Surrogate-model predictions

{"formula": "zinc-blende Si0.5Ge0.5", "sg": "F-43m", "case": "Be replacing Si complexed with Pt replacing Ge, an ordered alloy", "xc": "ML-predicted DFT-HSE06", "binding energy (positive if they attract) (between neutral defects) [eV]": 1.27}
{"formula": "rutile TiO2", "sg": "P42/mnm", "case": "Ta hopping between interstitial positions, +2 charge state", "xc": "ML-predicted DFT-HSE06", "migration barrier [eV]": 1.87}
{"formula": "GaAs", "case": "antisite As on the Ga sublattice complexed with Zr replacing Ga", "xc": "ML-predicted DFT-HSE06", "binding energy (positive if they attract) (As_Ga(+2) + Zr_Ga(+1) → As_Ga–Zr_Ga(+3)) [eV]": -0.53}
{"formula": "zinc-blende CdTe", "sg": "F-43m", "case": "S on Te's site next to interstitial O", "xc": "ML-DFT-HSE06", "binding energy (positive if they attract) (between neutral defects) [eV]": 0.36}
{"formula": "monoclinic ZrO2", "sg": "P21/c", "case": "Ga replacing O complexed with In replacing Zr", "xc": "ML-DFT-HSE06", "binding energy (positive if they attract) (Ga_O(0) + In_Zr(-1) → Ga_O–In_Zr(-1)) [eV]": 0.63}
{"formula": "cubic BN", "case": "O replacing N complexed with Zr replacing B", "xc": "ML-estimated DFT-HSE06", "binding energy (positive if they attract) (O_N(-1) + Zr_B(-1) → O_N–Zr_B(-2)) [eV]": 3.22}
{"formula": "monoclinic InGaZnO4", "sg": "P2/m", "case": "Fe replacing Zn complexed with Te replacing O, an ordered alloy", "xc": "ML-estimated DFT-HSE06", "binding energy (positive if they attract) (Fermi level at mid-gap) [eV]": 0.29}
{"formula": "β-Ga2O3", "case": "In replacing Ga complexed with Li replacing Ga", "xc": "ML-estimated DFT-HSE06", "remark": "shallow levels aren't counted", "transition level below conduction band (-1/-2) [eV]": 2.55}
{"formula": "alpha-quartz SiO2", "sg": "P3221", "case": "B replacing Si complexed with a Si vacancy", "xc": "ML-DFT-HSE06", "binding energy (positive if they attract) (B_Si(+1) + v_Si(0) → B_Si–v_Si(+1)) [eV]": 2.02}
{"formula": "GaP", "case": "Na replacing Ga complexed with an interstitial Cl atom", "xc": "estimated DFT-HSE06", "remark": "shallow levels aren't counted", "transition level above valence band (-1/-2) [eV]": 1.84}
{"formula": "rutile SnO2", "sg": "P42/mnm", "case": "Nb replacing Sn complexed with an interstitial Fe atom", "xc": "ML-predicted DFT-HSE06", "binding energy (positive if they attract) (Fermi level at the valence band's top) [eV]": -0.95}
{"formula": "Si", "case": "substitutional Ag impurity complexed with a substitutional Sn impurity", "xc": "ML-estimated DFT-HSE06", "remark": "shallow levels aren't counted", "transition level above valence band (0/-1) [eV]": 0.77}